Estimated by a model fitted to DFT

We ran ML-estimated HSE06 on migration of the Ag<sub>Mg</sub>–Vac<sub>Mg</sub> pair in MgO (magnesium oxide) (charge state -2) and found that its migration barrier is 2.12 eV.